Every entry in this file is a machine-learned estimate of what the listed functional would return, not a calculated or measured result. Some random noise has been added.

For one Sr atom in place of a host Zr atom next to W occupying one Zr site in ZrO2, ML-estimated HSE06 gives the binding energy (neutral pair relative to its separate neutral parts, positive if bound) as 2.1 eV.
For reference, the ML-estimated HSE06 binding energy (drop in energy from two distant neutral defects to one neutral pair) for one Pt atom in an interstitial position paired with the V_N defect at nearest-neighbour distance in bulk hexagonal BN is 5.7 eV.
The binding energy for the Mn_i defect in the first coordination shell of Ru on the Si sublattice in SiGe (F-43m) (remark: all defects neutral), according to ML-estimated HSE06, is 1.47 eV.
The ML-estimated HSE06 binding energy (neutral pair relative to its separate neutral parts, positive if bound) for Cu on the Ge sublattice next to Cr at a site normally held by Ge in germanium is 0.2 eV.
For the incremental interstitial binding energy for the Na_i defect trapped by the Al4V cluster in Si (Fd-3m) (remark: all defects neutral), the ML-estimated HSE06 value is 1.2 eV.
The segregation energy per atom (most stable interface position minus a position inside the semiconductor) that ML-estimated r2SCAN assigns to N at an interstitial site located at the Si(001)/amorphous Y0.6B0.4O1.5 boundary (remark: an idealized interface; a learned potential made the glass) is about -1.08 eV.
Within the ML-estimated HSE06 approximation, the total binding energy (neutral cluster relative to all its separate neutral parts, positive if bound) for a vacant site bordered by three Al and one As in substitutional positions in Ge takes the value about 2.9 eV.
Modelling Ni occupying one Si site paired with Pd at an interstitial site at nearest-neighbour distance in silicon with ML-estimated HSE06, one finds that the neutral complex binding energy is about 1.65 eV.
We report the ML-estimated r2SCAN segregation energy (final minus initial energy as the dopant leaves the semiconductor interior for the best interface site) for C at an interstitial site at the plane of contact between Ru (hcp) and SiGe(001) (remark: an idealized interface) as -2.6 eV.
For the Ta interstitial where PdGe meets Si(001) (remark: an idealized interface), the segregation energy (dopant energy at the best interface site minus that inside the semiconductor) expected from ML-estimated r2SCAN is -1.8 eV.
Using ML-estimated r2SCAN+rVV10, we find that the relaxed work of separation (cost per unit area of detaching the film, with the impurity on the more favourable face) for Pd(001) on TaN-ended tungsten carbide-type TaN(10-11) with 3.3e14 O atoms per square centimetre between them (remark: this method has passed no lab check, and failed one on pairs that react) is 2.0 J/m2.
The ML-estimated r2SCAN+rVV10 data give the work of separation for the CuPd(110)-on-MgF2(101) (rutile structure) interface carrying 6.9 atoms of F per square nanometre (remark: this method failed a lab check: a work of adhesion's change between two substrates) as about 1.00 J/m².
Note that the ML-estimated HSE06 binding energy (drop in energy from two distant neutral defects to one neutral pair) for a pair of adjacent defects in Si comprising interstitial Na and substitutional Br is 1.1 eV.
Here the neutral-pair binding energy (positive when the pair is more stable than its separate neutral parts) for a complex of substitutional Be on the Hf site and the V_Hf defect at nearest-neighbour separation in hafnon, HfSiO4 is given by ML-estimated HSE06 as about 0.6 eV.
As for Ru at an interstitial site in the first coordination shell of the Hf_i defect in GaSb, the pair binding strength (energy by which the neutral pair lies below its separate neutral constituents) with ML-estimated HSE06 comes out at about 1.5 eV.
Using ML-estimated r2SCAN+rVV10, we find that the interfacial work of separation (both surfaces relaxed, impurity retained by the one that binds it more strongly) for RuAl(110) on Si3N4(10-10) (β-silicon nitride structure) with 0.56 ML of N between them (remark: this method failed its lab check) is 2.3 J/m2.
The neutral-pair binding energy (positive when the pair is more stable than its separate neutral parts) that ML-estimated HSE06 assigns to an interstitial O atom in the first coordination shell of the O interstitial in TiO2 (P42/mnm) is about 0.1 eV.
ML-estimated HSE06 incremental interstitial binding energy for a cluster of two Bi substituted next to a vacancy in Si (Fd-3m) after capturing the Cr interstitial (remark: all defects neutral): 1.96 eV.
